Neural-network predictions for real and hypothetical materials

With ML-r2SCAN+U and PBEsol+U, we obtain for CaHfV<sub>2</sub>O<sub>8</sub> [I-4] a static ε<sub>r</sub> of 19.1. Calculations on HgV<sub>2</sub>O<sub>2</sub>F<sub>8</sub> [P-1] with ML-r2SCAN and r2SCAN+rVV10 yield a static ε<sub>r</sub> of 7.2. With ML-HSEsol, we obtain for ordered Sn<sub>0.5</sub>Ge<sub>0.5</sub>P<sub>2</sub> [Pbam] a static ε<sub>r</sub> of 10.7. Calculations on Mg<sub>3</sub>SrS<sub>4</sub> [Cmmm] with ML-r2SCAN and r2SCAN+rVV10 yield a static ε<sub>r</sub> of 17.1. Calculations on MgSe<sub>2</sub> [Pa-3] with ML-r²SCAN yield a static ε<sub>r</sub> of 10.0. With ML-r2SCANh, we obtain for Li2BeSiSe4 [I-4] a static ε<sub>r</sub> of 7.2. Calculations on Rb<sub>2</sub>LuO<sub>3</sub> [Cmce] with ML-r2SCAN+U, with HSE06's ε∞ yield a static ε<sub>r</sub> of 8.7. With ML-r2SCANh, we obtain for BaTi<sub>5</sub>O<sub>11</sub> [P2<sub>1</sub>/c] a static ε<sub>r</sub> of 47.0. Calculations on HfPF [P2<sub>1</sub>/c] with ML-r²SCAN yield a static ε<sub>r</sub> of 20.6. With ML-HSE06, we obtain for K<sub>3</sub>As<sub>4</sub>OI<sub>2</sub>Cl<sub>4</sub>F<sub>7</sub> [P1] a static ε<sub>r</sub> of 6.8. Calculations on Li<sub>3</sub>LaO<sub>3</sub> [Pm-3m] with ML-r2SCANh yield a static ε<sub>r</sub> of 26.2. Calculations on BaSiSe<sub>3</sub> [P2<sub>1</sub>/c] with ML-r2SCAN and r2SCAN+rVV10 yield a static ε<sub>r</sub> of 11.1. With ML-r2SCAN and r2SCAN+rVV10, we obtain for ZrGeTe<sub>3</sub>Se [Cmc2<sub>1</sub>] a static ε<sub>r</sub> of 14.8. Calculations on Gd<sub>7</sub>LuH<sub>24</sub>O<sub>24</sub> [P6<sub>3</sub>/m] with ML-r²SCAN yield a static ε<sub>r</sub> of 10.6. Calculations on Na<sub>2</sub>Ba<sub>3</sub>V<sub>2</sub>O<sub>7</sub>I<sub>4</sub> [P-1] with ML-r²SCAN yield a static ε<sub>r</sub> of 9.3. Calculations on Nb<sub>2</sub>WO<sub>8</sub> [Pmn2<sub>1</sub>] with ML-r2SCANh yield a static ε<sub>r</sub> of 33.3. Calculations on Y<sub>3</sub>TaO<sub>7</sub> [Cmcm] with ML-r²SCAN yield a static ε<sub>r</sub> of 39.6. Calculations on Be<sub>4</sub>In<sub>4</sub>Sb<sub>2</sub>Te<sub>3</sub>Se<sub>6</sub> [P2/c] with ML-r2SCAN and r2SCAN+rVV10 yield a static ε<sub>r</sub> of 16.0. With ML-r²SCAN, we obtain for MgSnF<sub>6</sub> [R-3] a static ε<sub>r</sub> of 4.71. With ML-r²SCAN, we obtain for Mg<sub>3</sub>AlN<sub>3</sub> [P6<sub>3</sub>/mmc] a static ε<sub>r</sub> of 11.6. With ML-r²SCAN, we obtain for IrGeP [Pmn21] a static ε<sub>r</sub> of 29.0. With ML-r²SCAN, we obtain for Ba2Mg4Bi2As3P [Cc] a static ε<sub>r</sub> of 18.3. With ML-r²SCAN, we obtain for CuSc<sub>5</sub>S<sub>8</sub> [F-43m] a static ε<sub>r</sub> of 14.9. With ML-r²SCAN, we obtain for ScNbO4 [I-4m2] a static ε<sub>r</sub> of 33.8. With ML-r2SCAN+rVV10 and PBEsol+U, we obtain for Be<sub>7</sub>ZnBi<sub>8</sub>Se<sub>16</sub>I<sub>8</sub> [Imm2] a static ε<sub>r</sub> of 23.4. With ML-r2SCAN and r2SCAN+rVV10, we obtain for Tm2GeTe4 [Pnma] a static ε<sub>r</sub> of 28.6. With ML-r²SCAN, we obtain for CuZn<sub>2</sub>(PO<sub>4</sub>)<sub>2</sub> [I4cm] a static ε<sub>r</sub> of 6.33. Calculations on Li<sub>2</sub>MgSi [P-43m] with ML-r²SCAN yield a static ε<sub>r</sub> of 29.1. Calculations on CsLi<sub>2</sub>BS<sub>3</sub> [Pnma] with ML-r2SCANh yield a static ε<sub>r</sub> of 7.6. With ML-r²SCAN, we obtain for ZrTa<sub>2</sub>O<sub>7</sub> [R-3m] a static ε<sub>r</sub> of 19.4. Calculations on Tl<sub>2</sub>U<sub>2</sub>O<sub>7</sub> [Imma] with ML-r2SCAN and HSE06 yield a static ε<sub>r</sub> of 25.0. With ML-r2SCANh, we obtain for C13H15N2O5PS [P-1] a static ε<sub>r</sub> of 4.04.